Machine-learning estimates for possibly hypothetical materials (not calculations):

With ML-DFT-r2SCAN, we obtain for Br in Pt at 450 K a free energy of grain boundary segregation of -1.05 eV. With ML-DFT-r2SCAN, we obtain for Sb in hcp Co at 900 K a free energy of grain boundary segregation of -0.58 eV. With ML-DFT-r2SCAN, we obtain for F-doped Ti at 550 K a free energy of grain boundary segregation of -0.18 eV. With ML-DFT-r2SCAN, we obtain for Br-doped Ni at 550 K a free energy of grain boundary segregation of -1.27 eV. With ML-DFT-r2SCAN, we obtain for Y-doped Al at 900 K a free energy of grain boundary segregation of -0.90 eV. With ML-DFT-r2SCAN, we obtain for Ba-doped Ru at 400 K a free energy of grain boundary segregation of -1.95 eV. With ML-DFT-r2SCAN, we obtain for Tc-doped Al at 650 K a free energy of grain boundary segregation of -0.27 eV. Calculations on Re-doped Mo at 550 K with ML-DFT-r2SCAN yield a free energy of grain boundary segregation of -0.32 eV. Calculations on Sb-doped W at 800 K with ML-DFT-r2SCAN yield a free energy of grain boundary segregation of -1.81 eV. Calculations on Bi in Pt at 750 K with ML-DFT-r2SCAN yield a free energy of grain boundary segregation of -0.68 eV. Calculations on Hg-doped Co at 700 K with ML-DFT-r2SCAN yield a free energy of grain boundary segregation of -0.70 eV. Calculations on In-doped Pd at 500 K with ML-DFT-r2SCAN yield a free energy of grain boundary segregation of -0.12 eV. Calculations on C-doped Pt at 750 K with ML-DFT-r2SCAN yield a free energy of grain boundary segregation of -0.32 eV. With ML-DFT-r2SCAN, we obtain for In in Cu at 450 K a free energy of grain boundary segregation of -0.57 eV. With ML-DFT-r2SCAN, we obtain for K-doped Ru at 650 K a free energy of grain boundary segregation of -1.72 eV. With ML-DFT-r2SCAN, we obtain for Li-doped Ag at 700 K a free energy of grain boundary segregation of -0.09 eV.